Machine-learning estimates, not calculations

{"formula": "tetragonal ZrSiSe(001)/cubic Nb3Al2C(100) interface", "xc": "surrogate r2SCAN+rVV10", "work of separation [J/m²]": 1.6}
{"formula": "P63/mmc CrSb(0001) on P63/mmc Zn(0001)", "xc": "surrogate r2SCAN+rVV10", "work of separation [J/m²]": 1.6}
{"formula": "hexagonal Pt2Ge(11-21)/orthorhombic NiSi(111) interface", "xc": "surrogate r2SCAN+rVV10", "work of separation [J/m²]": 3.2}
{"formula": "orthorhombic ZrPtGe(100)/orthorhombic SrNbO3(010) interface", "xc": "surrogate r2SCAN+rVV10", "work of separation [J/m²]": 3}
{"formula": "P-62m Pd2Si(10-10) on P63/mmc Pm(0001)", "xc": "surrogate r2SCAN+rVV10", "work of separation [J/m²]": 3.6}
{"formula": "cubic Pd3Sn(111)/tetragonal PbClF(001) interface", "xc": "surrogate r2SCAN+rVV10", "remark": "this method failed a lab check: work of separation", "work of separation [J/m²]": 0.5}
{"formula": "W(110) on a N-terminated Ti3AlN(001) substrate", "xc": "surrogate r2SCAN+rVV10", "remark": "this method has passed no lab check, and failed one on pairs that react", "work of separation [J/m²]": 4.1}
{"formula": "P63/mmc Ti(0001) on P-3m1 TiS2(0001)", "xc": "surrogate r2SCAN+rVV10", "remark": "this method failed a lab check: work of separation", "work of separation [J/m²]": 3.3}
{"formula": "I4/mcm KN3(100) on I41/amd YVO4(100)", "xc": "surrogate r2SCAN+rVV10", "work of separation [J/m²]": 0.9}
{"formula": "trigonal HfTe2(0001)/phase III KNO3(11-20) interface", "xc": "surrogate r2SCAN+rVV10", "remark": "this method failed a lab check: work of separation", "work of separation [J/m²]": 0.2}
{"formula": "Pm-3m ScAl3(110) on Fm-3m NaBr(110)", "xc": "surrogate r2SCAN+rVV10", "remark": "this method failed a lab check: work of separation", "work of separation [J/m²]": 0.9}
{"formula": "cubic Mg2Ge(110)/tetragonal InGaSb2(100) [zincblende (110)] interface", "xc": "surrogate r2SCAN+rVV10", "work of separation [J/m²]": 1.4}
{"formula": "tetragonal Sn(100)/ε-GaSe(0001) interface", "xc": "surrogate r2SCAN+rVV10", "remark": "this method failed a lab check: work of separation", "work of separation [J/m²]": 0.3}
{"formula": "B2 TbMg(111)/cubic RuSi(110) interface", "xc": "surrogate r2SCAN+rVV10", "remark": "this method failed a lab check: work of separation", "work of separation [J/m²]": 3.2}
{"formula": "cubic YPd3(100)/rhombohedral B13C2(01-15) interface", "xc": "surrogate r2SCAN+rVV10", "work of separation [J/m²]": 3.7}
{"formula": "cubic PbTiO3(110)/tetragonal BaTiO3(110) interface", "xc": "surrogate r2SCAN+rVV10", "work of separation [J/m²]": 2.9}